About these data: all values are estimated by a machine-learned model of the named method and are neither calculated nor measured. Some random noise has been added.

For a system consisting of Cd substituting for Si complexed with an interstitial Na atom in zinc-blende Si0.5Ge0.5 (atomically ordered alloy), the ML-HSE06 hybrid DFT binding energy of the complex for neutral defects (positive if bound) is 1.4 eV.
Within ML-HSE06 hybrid DFT, the E<sub>b</sub> (> 0 is attractive) for neutral pair from neutral constituents for a defect pair of a substitutional Ba dopant and a substitutional Cu dopant in diamond cubic Si (Fd-3m) comes to 2.3 eV.
We report the ML-HSE06 hybrid DFT E$_{b}$ (positive means attraction) for neutral defects for B substituting for Ge adjacent to Cr substituting for Ge in zinc blende SiGe (an ordered alloy) as 0.2 eV.
The complex binding energy for neutral defects (energy cost of separating the pair) for a defect pair of a substitutional Zr dopant and a Li interstitial (Zr_Ge–Li_i) in diamond-cubic germanium (Fd-3m, no. 227), according to ML-HSE06 hybrid DFT, is 0.8 eV.
The ML-HSE06 hybrid DFT functional places the stepwise interstitial binding energy for a vacant site bordered by three As in substitutional positions in elemental silicon-I with the Ni_i defect attached (remark: all defects neutral) at 2.6 eV.
Here the association energy for neutral defects (positive means attraction) for vanadium on Si's site next to Zn on Si's site in diamond cubic Si (Fd-3m) is given by ML-HSE06 hybrid DFT as about 1.5 eV.
Checked the ML-HSE06 hybrid DFT binding energy (positive = bound) for neutral defects for a chromium–rhenium defect pair (Cr(Si)–Re(Si)) in zinc-blende SiGe (chemically ordered alloy) and got 0.41 eV.
For the pairing energy (isolated defects minus complex) for neutral defects for interstitial Hf next to interstitial N in diamond-cubic Ge (Fd-3m), the ML-HSE06 hybrid DFT value is about 2.5 eV.
Based on ML-HSE06 hybrid DFT, the capture energy (drop in energy on adding one neutral interstitial to the neutral cluster) for diamond cubic Si containing the Sc interstitial attached to the TeV complex is estimated at 2.9 eV.
Within ML-HSE06 hybrid DFT, the pair binding energy (energy cost of separating the pair) for neutral pair from neutral constituents for Au on Ge's site next to Se on Ge's site in diamond-cubic Ge (Fd-3m) comes to 1.9 eV.
Our ML-HSE06 hybrid DFT estimate of the association energy (positive means attraction) for neutral defects for a Co–N defect pair (Co$_\text{i}$–N$_\text{Ge}$) in zincblende Si$_{0.5}$Ge$_{0.5}$ (modeled as an ordered alloy) is about 1.94 eV.
Entry for interstitial Co next to interstitial O in diamond-cubic Ge (Fd-3m): ML-HSE06 hybrid DFT binding energy (positive if they attract) (between neutral defects) = 0.6 eV.
The ML-HSE06 hybrid DFT prediction for the association energy (isolated defects minus complex) for neutral pair from neutral constituents of a pair made of a Ni-for-Si substitution and interstitial Pd (Ni_Si–Pdᵢ) in zinc-blende Si₀.₅Ge₀.₅ (No. 216, an ordered alloy) is 1.6 eV.
What does ML-HSE06 hybrid DFT give for the stepwise interstitial binding energy of the complex formed when F at an interstitial site joins a vacancy whose nearest neighbours include four C in Ge (remark: all defects neutral)? 1.82 eV.
ML-HSE06 hybrid DFT predicts the pair binding energy for neutral pair from neutral constituents (> 0 is attractive) for substitutional vanadium next to the vanadium interstitial in silicon to be about 1.9 eV.
Property: binding energy (positive if they attract) (between neutral defects); system: a monovacancy neighboring substitutional Be in elemental silicon-I; ML-HSE06 hybrid DFT value: 1.34 eV.
With the ML-HSE06 hybrid DFT functional, the vacancy-dopant cluster binding energy (amount by which the neutral cluster lies below all its isolated neutral parts) for a vacancy whose nearest neighbours include three Se and one Sn in elemental silicon (Si) works out to about 7.9 eV.
